Estimates, from a fitted model

For each compound: ML-estimated Young's modulus [GPa]; ML-estimated room-temperature thermal conductivity [W/(m K)]
Ba$_{0.42}$Ni$_4$As$_{6.62}$Ge$_{5.38}$, 127 14
NiCl$_{0.6}$Br$_{1.4}$, 30.7 2.6
Yb$_{1.85}$Sc$_{0.15}$Si$_2$O$_7$, 189 4.3
Nb$_{0.68}$Zr$_{0.32}$B$_2$ (niobium zirconium boride), 539 90
Zr0.4Nb0.6C, 472 35
Lu-Cd compound Lu$_3$Cd$_{22}$, 78 37
TiCrSiC, 310 20
FeSiRu$_2$, 288 25